Estimates for ideal, clean interfaces

Fm-3m HfO2 (111) covered by P2_1/m Pt6Si5 (001) by surrogate r²SCAN+rVV10 (remark: this method failed a lab check: work of separation) -> work of separation per unit area 1.48 J m-2
Pnma TlAgTe (100) covered by Fddd RuAl2 (101) by surrogate r²SCAN+rVV10 -> work of separation per unit area 1.15 J m-2
R3m NiS (11-20) covered by P6_3/mmc Ti2AlC (0001) by surrogate r²SCAN+rVV10 -> work of separation per unit area 4.01 J m-2
Cmc2_1 Rb2S3 (110) covered by I4/mmm TiAl3 (101) by surrogate r²SCAN+rVV10 (remark: this method failed a lab check: work of separation) -> work of separation per unit area 1.56 J m-2
I222 Ag2BaSnSe4 (010) covered by P-3m1 CaMg2As2 (0001) by surrogate r²SCAN+rVV10 -> work of separation per unit area 0.52 J m-2
P-3m1 Nd2O2S (0001) covered by I4_1/a ZrGeO4 (001) by surrogate r²SCAN+rVV10 -> work of separation per unit area 1.47 J m-2
Cmcm AgCuS (100) covered by P4/mmm Sr2Nb5O9 (001) by surrogate r²SCAN+rVV10 (remark: this method failed a lab check: work of separation) -> work of separation per unit area 1.16 J m-2
Ir (111) on a WSi-terminated W5Si3-structured W5Si3 (110) substrate by surrogate r²SCAN+rVV10 (remark: this method has passed no lab check, and failed one on pairs that react) -> interface separation energy 5.12 J m-2
Be (0001) on an orthorhombic perovskite-structured SrHfO3 (001) substrate by surrogate r²SCAN+rVV10 (remark: this method failed a lab check: a work of adhesion's change between two substrates) -> interface separation energy 1.41 J m-2
Pm-3m SrMg (100) covered by Pm-3m PdCu3 (110) by surrogate r²SCAN+rVV10 -> work of separation per unit area 2.89 J m-2
I4_1/a CaMoO4 (001) covered by P4/nmm BiOF (001) by surrogate r²SCAN+rVV10 -> work of separation per unit area 0.74 J m-2
Cmcm ZrSi (010) covered by Fm-3m Cu (100) by surrogate r²SCAN+rVV10 -> work of separation per unit area 2.93 J m-2
Pn-3m SiC2N4 (100) covered by P4_2/mnm MgSb2O6 (100) by surrogate r²SCAN+rVV10 -> work of separation per unit area 1.14 J m-2
Pbcn W2C(010) on P42/n Ag4SiO4(110) by surrogate r²SCAN+rVV10 (remark: this method failed a lab check: work of separation) -> work of separation per unit area 2.86 J m-2
P63/mmc TiSe(10-10) on Fm-3m Co2FeAl(110) by surrogate r²SCAN+rVV10 -> work of separation per unit area 2.28 J m-2
Ni(111) on V-ended VB2(0001) (aluminium diboride structure) by surrogate r²SCAN+rVV10 (remark: this method has passed no lab check, and failed one on pairs that react) -> interface separation energy 5.47 J m-2